These calculated values have been blurred a little, so none is exact

| crystal | space group | system | theory | remark | result |
|---|---|---|---|---|---|
| hexagonal La2O3 | P-3m1 | Pd_i diffusion, q = 0 | approximate HSE | - | migration barrier (within the (0 0 1) plane) 0.54 eV |
| wurtzite GaN | - | Li_Ga–Mn_Ga complex | approximate HSE | - | binding energy (positive if they attract) (Li_Ga(-1) + Mn_Ga(+1) → Li_Ga–Mn_Ga(0)) 1.6 eV |
| diamond cubic Si | - | N_Si–Zn_Si complex | approximate HSE | - | transition level above valence band (0/-1) 0.19 eV |
| alpha-Al2O3 | - | Zr_Al–H_i complex | approximate HSE | - | binding energy (positive if they attract) (Zr_Al(0) + H_i(-1) → Zr_Al–H_i(-1)) 1.23 eV |
| wurtzite BeO | P6_3mc | W_i diffusion, q = +2, unpaired electrons: 2 | approximate HSE | - | migration barrier (within the (0 0 1) plane) 1.45 eV |
| bcc W | Im-3m | V_W-mediated Ni_W diffusion | approximate r²SCAN | - | migration barrier (in all three dimensions) 1.88 eV |
| ferroelectric orthorhombic HfO2 | - | Al_Hf–Si_Hf complex | approximate HSE | the host may rearrange around Al_Hf–Si_Hf(+1); the host may rearrange around Al_Hf–Si_Hf(+2) | transition level below conduction band (+2/+1) 4.74 eV |
| monoclinic ZrO2 | P21/c | Ge on Zr's site next to Nb on Zr's site | approximate HSE | - | binding energy (positive if they attract) (Ge_Zr(-2) + Nb_Zr(+1) → Ge_Zr–Nb_Zr(-1)) 0.11 eV |
| 4H-CSi | - | Mg_Si–O_C complex | approximate HSE | at or just beyond a band edge in HSE06 | transition level above valence band (+2/+1) 0.05 eV |
| zircon-type HfO4Si | - | Al_Si–Si_Hf complex | approximate HSE | Al_Si–Si_Hf can rearrange into a lower defect | transition level above valence band (0/-1) 0.98 eV |
| zircon (O4SiZr) | - | F_O–V_Zr complex | approximate HSE | the host may rearrange around v_Zr(0) | binding energy (positive if they attract) (between neutral defects) 5.2 eV |
| c-In2O3 | - | Ga_In–Mo_In complex | approximate HSE | - | binding energy (positive if they attract) (Ga_In(0) + Mo_In(+1) → Ga_In–Mo_In(+1)) -0.01 eV |
| w-AlN | - | Ca_Al–Ca_Al complex | approximate HSE | - | binding energy (positive if they attract) (Ca_Al(-1) + Ca_Al(-1) → Ca_Al–Ca_Al(-2)) -0.28 eV |
| HfO4Zr | Pc | Si_Hf–Si_Hf complex, ordered mixed crystal | approximate HSE | the host may rearrange around Si_Hf–Si_Hf(+2) | binding energy (positive if they attract) (Si_Hf(+1) + Si_Hf(+1) → Si_Hf–Si_Hf(+2)) 1 eV |
| beta-Ga2O3 | C2/m | C on O's site next to Fe on Ga's site | approximate HSE | - | transition level above valence band (0/-1) 2.93 eV |
| wurtzite OZn | - | Li_Zn–Mg_Zn complex | approximate HSE | Li_Zn probably holds its hole too weakly here | binding energy (positive if they attract) (Li_Zn(-1) + Mg_Zn(0) → Li_Zn–Mg_Zn(-1)) 0.11 eV |
| C | Fd-3m | P_C–Sn_C complex | approximate HSE | - | binding energy (positive if they attract) (Fermi level at the valence band's top) -2.62 eV |
| rhombohedral AlLaO3 | - | Sr_La–H_i complex | approximate HSE | - | transition level below conduction band (0/-2) 0.76 eV |
| ordered crystalline GaInO4Zn | P2/m | Ge_i diffusion, q = +4 | approximate r²SCAN | In r2SCAN a form with the displaced host atom further from the guest, or the host further rearranged, lies up to 0.9 eV below the lowest compact form | migration barrier (along [0 1 0]) 1.24 eV |
| periclase (MgO) | - | V_O–V_O complex | approximate HSE | - | binding energy (positive if they attract) (v_O(0) + v_O(0) → v_O–v_O(0)) 0.11 eV |
| hexagonal BN | P6_3/mmc | Ti_i diffusion, q = +2, unpaired electrons: 2 | approximate r²SCAN | - | migration barrier (within the (0 0 1) plane) 0.68 eV |
| cubic O3Y2 | Ia-3 | Hf_Y–O_i complex | approximate HSE | - | transition level above valence band (+1/-1) 2.08 eV |
| hexagonal GeO2 | - | Al_Ge–Y_Ge complex | approximate HSE | Al_Ge–Y_Ge can rearrange into a lower defect; the host may rearrange around Al_Ge–Y_Ge(+2); Y_Ge can rearrange into a lower defect; the host may rearrange around Y_Ge(+2); a lower state of Y_Ge(+2) may be missing | binding energy (positive if they attract) (Al_Ge(0) + Y_Ge(+2) → Al_Ge–Y_Ge(+2)) 0.43 eV |
| rutile O2Ti | P4_2/mnm | K_i diffusion, q = +1 | approximate r²SCAN | - | migration barrier (along [0 0 1]) 1.62 eV |
| low quartz (O2Si) | - | N_O–S_O complex | approximate HSE | the host may rearrange around N_O–S_O(+3); N_O–S_O(+3) may not be converged; the host may rearrange around N_O–S_O(+2) | transition level above valence band (+3/+2) -0.05 eV |
| diamond-cubic Ge | Fd-3m | vacancy of Ge next to a vacancy of Ge | approximate HSE | - | transition level below conduction band (-2/-3) 0.68 eV |
| zinc-blende GaAs | F-43m | Mg on Ga's site next to Zn on Ga's site | approximate HSE | - | binding energy (positive if they attract) (Mg_Ga(-1) + Zn_Ga(-1) → Mg_Ga–Zn_Ga(-2)) -0.49 eV |
| tetragonal SrTiO3 | I4/mcm | Sc on Ti's site next to a vacancy of O | approximate HSE | sensitive to the host's soft mode; the perfect host can distort, which the reference lacks | binding energy (positive if they attract) (Fermi level at the conduction band's bottom) -0.36 eV |